CaAlSiH (P3m1) | ML-HSE06 | high-frequency dielectric constant: 11.4
amorphous SiO$_{2}$/HfO$_{2}$ stack with an oxide layer whose cations are 50% molybdenum and 50% yttrium | ML-r2SCAN (remark: a learned potential made the glass; this method failed a lab check; the HfO2 is largely crystalline) | threshold voltage shift: -0.257 V
AuMo$_{4}$V$_{5}$ (P4/mmm) | ML-r2SCAN | unscreened plasma frequency: 4.16 eV
(01$\bar{1}$8)-oriented InHf$_{2}$P$_{3}$O$_{12}$ surface (R$\bar{3}$c) | ML-r2SCAN | γ$_{surf}$: 0.92 J/m2